Neural-network predictions for known or invented materials:

We ran ML-r²SCAN+rVV10 on C$_2$H$_5$N$_4$O$_3$VMg in P2$_1$/c and found that its hole effective mass m$_p$* is 5.9 m_0.
We ran ML-r²SCAN+rVV10 on BaAg$_2$GeTeS$_3$ in P1 and found that its hole effective mass m$_p$* is 0.44 m_0.
When LiAlSe2 in Pna21 is calculated with ML-HSE06 with spin-orbit coupling where it matters, averaged at 300 K, over all directions, the direction-averaged hole mass from HSE06 is 1.23 m_0.
We ran ML-r²SCAN+U on CoFeIn$_2$O$_6$ in P3m1 and found that its hole effective mass m$_p$* is 3.9 m_0.
When Na$_2$Rh$_2$SnO$_6$ in C2/m is calculated with ML-DFT-r2SCAN, the hole effective mass m$_p$* is 6.2 m_0.
We ran an ML model of a calculation of effective masses (r²SCAN on HSE06's structure, without spin-orbit coupling) on ZnHF$_2$ in I$\bar{4}$m2 and found that its mean hole effective mass m$_h$* is 2.40 m_0.
When calcium tetrafluoroborate in I4$_1$/a is calculated with ML-DFT-r2SCAN, the hole effective mass m$_p$* is 20.0 m_0.
When B$_3$PTe$_3$ in C222$_1$ (carriers: holes) is calculated with ML-HSE06 with spin-orbit coupling where it matters, averaged at 300 K, over all directions, the direction-averaged hole mass from HSE06 is 0.33 m_0.
We ran ML-DFT-r2SCAN on Al48SnGe11O96 in C2/m and found that its hole effective mass m$_p$* is 6.9 m_0.
When Na$_3$Dy$_4$Cu$_{24}$AuO$_{32}$ in Im$\bar{3}$ is calculated with ML-r²SCAN+U, the hole effective mass m$_p$* is 2.10 m_0.
We ran ML-DFT-r2SCAN on Cs$_3$Bi$_2$V$_3$O$_{12}$ in Imma and found that its hole effective mass m$_p$* is 4.6 m_0.
When NpU$_2$Ti$_3$O$_{12}$ in P2$_1$2$_1$2 is calculated with ML-r²SCAN+U, the hole effective mass m$_p$* is 18.8 m_0.
We ran ML-r²SCAN+rVV10 on Fr$_2$KAmCl$_6$ in Fm$\bar{3}$m and found that its hole effective mass m$_p$* is 11.3 m_0.
When Mg$_5$Mo$_2$O$_8$ in I4/mmm is calculated with ML-DFT-HSE06, the hole effective mass m$_p$* is 2.44 m_0.
When InAg2PdF12 in I-42d is calculated with ML-DFT-r2SCAN, the hole effective mass m$_p$* is 6.6 m_0.
We ran ML-r²SCAN+rVV10 on NaPr$_3$B$_3$AsI$_4$O$_{10}$ in C2 and found that its hole effective mass m$_p$* is 1.72 m_0.